ML-DFT-r2SCAN predicts that rhombohedral Zn<sub>3</sub>Rh<sub>4</sub> (space group R-3) has a Drude plasma energy ħΩ_p of 3.37 eV.